compound, theory, remark, result
PbHfO₃/SrZrO₃ heterojunction on BaSn₀.₅Ge₀.₅O₃(001), an ML model of a dielectric-dependent hybrid + SOC, this method failed a lab check, VBM of PbHfO₃ relative to SrZrO₃ 1.29 eV
PbTi₀.₇₅Sn₀.₂₅O₃/BaTi₀.₂₅Hf₀.₇₅O₃ heterojunction on KNbO₃(001), an ML model of a dielectric-dependent hybrid + SOC, this method failed a lab check, VBM of PbSn₀.₂₅Ti₀.₇₅O₃ relative to BaHf₀.₇₅Ti₀.₂₅O₃ 1.11 eV
β-Ga₁.₇₅In₀.₂₅O₃/β-In₀.₅Al₀.₅GaO₃ heterojunction on β-Al₀.₂₅In₀.₂₅Ga₁.₅O₃(001), an ML model of a dielectric-dependent hybrid + SOC, this method failed a lab check, VBM of β-In₀.₂₅Ga₁.₇₅O₃ relative to β-Al₀.₅In₀.₅GaO₃ -0.19 eV
Y₀.₅La₀.₅ScO₃/KNbO₃ heterojunction on KNbO₃(001), an ML model of a dielectric-dependent hybrid + SOC, this method failed a lab check, VBM of La₀.₅Y₀.₅ScO₃ relative to KNbO₃ -0.13 eV
β-Ga₁.₂₅Al₀.₇₅O₃/β-Al₀.₂₅In₀.₅Ga₁.₂₅O₃ heterojunction on β-Al₀.₂₅Ga₁.₇₅O₃(2̄01), an ML model of a dielectric-dependent hybrid + SOC, this method failed a lab check, VBM of β-Al₀.₇₅Ga₁.₂₅O₃ relative to β-Al₀.₂₅In₀.₅Ga₁.₂₅O₃ -0.49 eV
LaSc₀.₂₅Al₀.₇₅O₃/BiSc₀.₇₅Al₀.₂₅O₃ heterojunction on SrTiO₃(001), an ML model of a dielectric-dependent hybrid + SOC, this method failed a lab check, VBM of LaAl₀.₇₅Sc₀.₂₅O₃ relative to BiAl₀.₂₅Sc₀.₇₅O₃ -1.08 eV
β-Al0.5In0.25Ga1.25O3/β-Al0.5In0.5GaO3 on β-In0.25Ga1.75O3(001), an ML model of a dielectric-dependent hybrid + SOC, this method failed a lab check, VBM of β-Al₀.₅In₀.₂₅Ga₁.₂₅O₃ relative to β-Al₀.₅In₀.₅GaO₃ -0.09 eV
KSb₀.₅Ta₀.₅O₃/Pb₀.₅Sr₀.₅TiO₃ heterojunction on KNbO₃(001), an ML model of a dielectric-dependent hybrid + SOC, this method failed a lab check, VBM of KTa₀.₅Sb₀.₅O₃ relative to Sr₀.₅Pb₀.₅TiO₃ -1.42 eV
KNb₀.₅Ta₀.₅O₃/SrTi₀.₂₅Hf₀.₇₅O₃ heterojunction on KTaO₃(001), an ML model of a dielectric-dependent hybrid + SOC, this method failed a lab check, VBM of KTa₀.₅Nb₀.₅O₃ relative to SrHf₀.₇₅Ti₀.₂₅O₃ 0.18 eV
KNbO3/SrHfO3 on Ba0.5Pb0.5TiO3(001), an ML model of a dielectric-dependent hybrid + SOC, this method failed a lab check, VBM of KNbO₃ relative to SrHfO₃ 0.39 eV
Sr0.5Pb0.5Sn0.75Ti0.25O3/SrZr0.25Ti0.75O3 on BiScO3(001), an ML model of a dielectric-dependent hybrid + SOC, this method failed a lab check, VBM of Sr₀.₅Pb₀.₅Sn₀.₇₅Ti₀.₂₅O₃ relative to SrZr₀.₂₅Ti₀.₇₅O₃ 0.53 eV
Sr₀.₅Pb₀.₅Zr₀.₇₅Sn₀.₂₅O₃/SrSnO₃ heterojunction on Ba₀.₅Pb₀.₅HfO₃(001), an ML model of a dielectric-dependent hybrid + SOC, this method failed a lab check, VBM of Sr₀.₅Pb₀.₅Zr₀.₇₅Sn₀.₂₅O₃ relative to SrSnO₃ 1.21 eV
SrSnO₃/Ba₀.₅Sr₀.₅Zr₀.₂₅Hf₀.₇₅O₃ heterojunction on SrTiO₃(001), an ML model of a dielectric-dependent hybrid + SOC, this method failed a lab check, VBM of SrSnO₃ relative to Ba₀.₅Sr₀.₅Zr₀.₂₅Hf₀.₇₅O₃ -0.31 eV
PbHfO₃/YInO₃ heterojunction on BaTiO₃(001), an ML model of a dielectric-dependent hybrid + SOC, this method failed a lab check, VBM of PbHfO₃ relative to YInO₃ 0.62 eV
Sr0.5Ca0.5Zr0.75Ti0.25O3/La0.5Bi0.5ScO3 on BaTiO3(001), an ML model of a dielectric-dependent hybrid + SOC, this method failed a lab check, VBM of Sr₀.₅Ca₀.₅Zr₀.₇₅Ti₀.₂₅O₃ relative to La₀.₅Bi₀.₅ScO₃ -1.20 eV
KSb₀.₂₅Ta₀.₇₅O₃/KTaO₃ heterojunction on PbTiO₃(001), an ML model of a dielectric-dependent hybrid + SOC, this method failed a lab check, VBM of KTa₀.₇₅Sb₀.₂₅O₃ relative to KTaO₃ -0.21 eV
Sr₀.₅Ca₀.₅Zr₀.₇₅Sn₀.₂₅O₃/CaZrO₃ heterojunction on SrTiO₃(001), an ML model of a dielectric-dependent hybrid + SOC, this method failed a lab check, VBM of Sr₀.₅Ca₀.₅Zr₀.₇₅Sn₀.₂₅O₃ relative to CaZrO₃ -0.16 eV
β-Al₁.₂₅In₀.₂₅Ga₀.₅O₃/β-Ga₁.₂₅Al₀.₇₅O₃ heterojunction on β-Sc₂O₃(001), an ML model of a dielectric-dependent hybrid + SOC, this method failed a lab check, VBM of β-Al₁.₂₅In₀.₂₅Ga₀.₅O₃ relative to β-Al₀.₇₅Ga₁.₂₅O₃ -0.18 eV
SrHfO3/Ba0.5Pb0.5Zr0.75Ti0.25O3 on PbZr0.75Sn0.25O3(001), an ML model of a dielectric-dependent hybrid + SOC, this method failed a lab check, VBM of SrHfO₃ relative to Ba₀.₅Pb₀.₅Zr₀.₇₅Ti₀.₂₅O₃ -0.96 eV
Sr₀.₅Pb₀.₅Ti₀.₇₅Ge₀.₂₅O₃/PbTiO₃ heterojunction on SrHfO₃(001), an ML model of a dielectric-dependent hybrid + SOC, this method failed a lab check, VBM of Sr₀.₅Pb₀.₅Ti₀.₇₅Ge₀.₂₅O₃ relative to PbTiO₃ -0.26 eV
β-Ga₀.₅Al₁.₅O₃/β-Ga₂O₃ heterojunction on β-Al₀.₇₅In₀.₂₅GaO₃(2̄01), an ML model of a dielectric-dependent hybrid + SOC, this method failed a lab check, VBM of β-Al₁.₅Ga₀.₅O₃ relative to β-Ga₂O₃ -0.36 eV
SrZr0.75Sn0.25O3/Ba0.5Ca0.5Zr0.25Hf0.75O3 on SrHfO3(001), an ML model of a dielectric-dependent hybrid + SOC, this method failed a lab check, VBM of SrZr₀.₇₅Sn₀.₂₅O₃ relative to Ba₀.₅Ca₀.₅Zr₀.₂₅Hf₀.₇₅O₃ -0.04 eV
β-Ga₀.₇₅Al₁.₂₅O₃/β-Ga₂O₃ heterojunction on β-AlIn₀.₅Ga₀.₅O₃(2̄01), an ML model of a dielectric-dependent hybrid + SOC, this method failed a lab check, VBM of β-Al₁.₂₅Ga₀.₇₅O₃ relative to β-Ga₂O₃ -0.24 eV
β-Al0.75Ga1.25O3/β-Al1.5In0.25Ga0.25O3 on β-Al0.25In0.5Ga1.25O3(−201), an ML model of a dielectric-dependent hybrid + SOC, this method failed a lab check, VBM of β-Al₀.₇₅Ga₁.₂₅O₃ relative to β-Al₁.₅In₀.₂₅Ga₀.₂₅O₃ 0.18 eV